C12H8S4 (P-31m) / ML-r2SCAN+rVV10 / hole effective mass m_p*: 3.5 m0
AgCd2AlO4 (I-42m), W incorporated on the Al sublattice (W_Al) / ML-r2SCAN with HSE06 band edges (remark: further charges may be stable) / transition level ε(+1/0) measured from the VBM: 1.42 eV